# Learned estimates of DFT results for materials that may not exist

formula	functional	remark	static dielectric constant
a-Si$_{0.85}$Zr$_{0.15}$O$_{1.634}$N$_{0.244}$	ML-r2SCAN	a learned potential made the glass	5.7
amorphous Ta78Ti16Sr6 oxide	ML-r2SCAN	a learned potential made the glass	20
a-(Al$_{2}$O$_{3}$)$_{0.78}$(Ta$_{2}$O$_{5}$)$_{0.22}$	ML-r2SCAN	a learned potential made the glass	11
amorphous Ti65Ta27Si8 oxide	ML-r2SCAN	a learned potential made the glass	23
a-(Ta$_{2}$O$_{5}$)$_{0.46}$(SiO$_{2}$)$_{0.409}$(HfO$_{2}$)$_{0.131}$	ML-r2SCAN	a learned potential made the glass	12
melt-quenched amorphous tin silicon gallium oxide (Si/(Sn+Si+Ga) = 0.32, Ga/(Sn+Si+Ga) = 0.22)	ML-r2SCAN	a learned potential made the glass	10
amorphous Sb42S58	ML-r2SCAN	a learned potential made the glass	20
amorphous Si88Ti8Al4 oxide	ML-r2SCAN	a learned potential made the glass	4.2